Learned estimates of DFT results for possibly hypothetical materials (not calculations)

compound & theory & remark & E$_{c}$ − E$_{F}$ at the interface [eV] \\
\hline
nickel(110)–monolayer zirconium disulfide interface & ML-r2SCAN+rVV10 with HSE06 band edges & this method failed a lab check & 0.53 \\
chromium(100)–monolayer hafnium diselenide interface & ML-r2SCAN+rVV10 with HSE06 band edges & this method failed a lab check & 0.33 \\
palladium ditelluride–monolayer germanium selenide interface & ML-r2SCAN+rVV10 with HSE06 band edges & this method failed a lab check & 1.30 \\
monolayer MoTe2 on VSe2 & ML-r2SCAN+rVV10 with HSE06 band edges & this method failed a lab check & 1.18 \\